Estimated by a model fitted to DFT

crystal; symmetry; case; functional; remark; result
cubic Sc₂O₃; No. 206; Cl–Ba defect pair (Clᵢ–Ba_Sc); ML-predicted hybrid DFT (HSE06); -; Eb for neutral defects (energy cost of separating the pair) 2.61 eV
monoclinic HfO2; P21/c; Be on Hf's site next to Lu on Hf's site; ML-estimated hybrid DFT (HSE06); -; Eb for Be_Hf⁺¹ + Lu_Hf⁰ -> (Be_Hf–Lu_Hf)⁺¹ (energy cost of separating the pair) 1.22 eV
4H-SiC; No. 186; C–Cr defect pair (Cᵢ–Cr_Si); surrogate hybrid DFT (HSE06); shallow levels aren't counted; Ec − ε(−1/0) 1.1 eV
HfZrO4; Pc; Be on Hf's site next to Re on Hf's site, an ordered alloy; surrogate hybrid DFT (HSE06); -; Eb for Be_Hf⁻² + Re_Hf⁺¹ -> (Be_Hf–Re_Hf)⁻¹ (energy cost of separating the pair) 0.54 eV
rhombohedral LiTaO₃; No. 161; Hᵢ migration, charge state -1; ML-DFT (r2SCAN); -; migration barrier 0.71 eV
zircon-type HfSiO₄; -; Ge–Ge defect pair (Ge_Hf–Ge_Hf); estimated hybrid DFT (HSE06); shallow levels aren't counted; Ec − ε(−4/−2) 1.81 eV
θ-Al₂O₃; No. 12; vacancy-assisted diffusion of substitutional P on O sites, charge state 0; surrogate DFT (r2SCAN); -; migration barrier 3.56 eV
GaN; -; Ti–S defect pair (Ti_Ga–S_N); ML-estimated hybrid DFT (HSE06); -; Eb for neutral defects (energy cost of separating the pair) 0.29 eV
ordered zincblende InGaAs₂; No. 115; Hfᵢ migration, charge state +1; surrogate DFT (r2SCAN); -; migration barrier 1.17 eV
InP; -; Ta–As defect pair (Ta_In–As_In); estimated hybrid DFT (HSE06); shallow levels aren't counted; ε(+1/+2) − Ev 0.96 eV
AlN; -; Li–Zn defect pair (Liᵢ–Zn_Al); ML-estimated hybrid DFT (HSE06); -; Eb for EF = Ev + Eg/2 (energy cost of separating the pair) 0.91 eV
CdTe; -; vacancy-assisted diffusion of substitutional Re on Cd sites, charge state -3; surrogate DFT (r2SCAN); -; migration barrier 1.61 eV
rhombohedral LaAlO3; R-3c; Be on La's site next to interstitial H; ML-predicted hybrid DFT (HSE06); -; Eb for neutral defects (energy cost of separating the pair) 6.03 eV
quartz (SiO₂); No. 154; Sn–Cu defect pair (Sn_Si–Cu_Si); surrogate hybrid DFT (HSE06); -; Eb for Cu_Si⁺¹ + Sn_Si⁰ -> (Cu_Si–Sn_Si)⁺¹ (energy cost of separating the pair) 0.36 eV
cubic Y₂O₃; No. 206; vacancy–In defect pair (Vac_Y–In_Y); ML-predicted hybrid DFT (HSE06); shallow levels aren't counted; Ec − ε(0/+1) 4.65 eV
InGaZnO₄; No. 10; Sb–Ca defect pair (Sb_Zn–Ca_Ga), an ordered alloy; estimated hybrid DFT (HSE06); shallow levels aren't counted; ε(+1/+2) − Ev 2.37 eV
Si; -; Si–P defect pair (Siᵢ–P_Si); ML-predicted hybrid DFT (HSE06); -; Eb for P_Si⁺¹ + Siᵢ⁻¹ -> (P_Si–Siᵢ)⁰ (energy cost of separating the pair) 1.2 eV
sinoite (Si₂N₂O); -; S–In defect pair (S_N–In_Si); ML-hybrid DFT (HSE06); -; Eb for neutral defects (energy cost of separating the pair) 5.63 eV
monoclinic Ga₂O₃; -; Ga–Se defect pair (Gaᵢ–Se_O); estimated hybrid DFT (HSE06); -; Eb for Se_O⁰ + Gaᵢ⁺¹ -> (Se_O–Gaᵢ)⁺¹ (energy cost of separating the pair) 0.34 eV
C; Fd-3m; interstitial C next to interstitial Cl; surrogate hybrid DFT (HSE06); -; Eb for n-type limit, EF = Ec (energy cost of separating the pair) 4.04 eV
bixbyite In₂O₃; No. 206; Mn–Li defect pair (Mnᵢ–Li_In); ML-estimated hybrid DFT (HSE06); shallow levels aren't counted; ε(0/+1) − Ev 2.41 eV
2H-WS2; P63/mmc; As on S's site next to As on W's site; ML-predicted hybrid DFT (HSE06); -; Eb for As_S⁻¹ + As_W⁻¹ -> (As_S–As_W)⁻² (energy cost of separating the pair) -0.5 eV
rutile SnO2; P42/mnm; K on Sn's site next to interstitial H; ML-predicted hybrid DFT (HSE06); shallow levels aren't counted; ε(0/+1) − Ev 0.44 eV
cuprite Cu₂O; -; Fe–Be defect pair (Feᵢ–Be_Cu); ML-hybrid DFT (HSE06); -; Eb for Be_Cu⁺¹ + Feᵢ⁺¹ -> (Be_Cu–Feᵢ)⁺² (energy cost of separating the pair) -0.05 eV
zincblende BN; No. 216; Pdᵢ migration, charge state 0; estimated hybrid DFT (HSE06); -; migration barrier 1.46 eV
beta-Si₃N₄; -; O–Al defect pair (Oᵢ–Al_Si); ML-hybrid DFT (HSE06); -; Eb for p-type limit, EF = Ev (energy cost of separating the pair) 0.81 eV
fluorite-type CaF₂; No. 225; interstitial vanadium diffusion, charge state +2; ML-predicted DFT (r2SCAN); -; migration barrier 2.06 eV
ZnO; -; P–N defect pair (P_Zn–N_O); ML-estimated hybrid DFT (HSE06); shallow levels aren't counted; Ec − ε(0/+2) 0.18 eV
zincblende ZnS; No. 216; vacancy-assisted diffusion of substitutional N on S sites, charge state +1; ML-DFT (r2SCAN); -; migration barrier 1.96 eV
2H-WSe₂; No. 194; Fe–Cr defect pair (Feᵢ–Crᵢ); ML-predicted hybrid DFT (HSE06); shallow levels aren't counted; ε(+1/+2) − Ev 0.91 eV
hexagonal La2O3; P-3m1; Be on La's site next to interstitial Na; ML-estimated hybrid DFT (HSE06); -; Eb for Be_La⁰ + Naᵢ⁺¹ -> (Be_La–Naᵢ)⁺¹ (energy cost of separating the pair) 0.72 eV
bulk 2H-MoS₂; No. 194; Cuᵢ migration, charge state +2; ML-estimated DFT (r2SCAN); -; migration barrier 0.67 eV